Estimates from a network trained on simulations for materials that may not exist (not first-principles results).

ML-r2SCAN+rVV10 predicts that Pt3MnS8 (R-3m) (absolute temperature 300 K) has a frequency at 90% cumulative lattice thermal conductivity of 117 cm⁻¹.
ML-r2SCAN meta-GGA predicts that BiCa2SbO6 (Cmc21) (absolute temperature 300 K) has a frequency at 90% cumulative lattice thermal conductivity of 329 cm⁻¹.